A fitted model's guesses

Calculations on a tetragonal Ta$_5$Ge$_3$(110)/cubic CdSe(110) junction, coincidence cell 3 with ML-r²SCAN+rVV10 (remark: this method failed a lab check) yield a work of separation (WoS) of 2.02 J/m².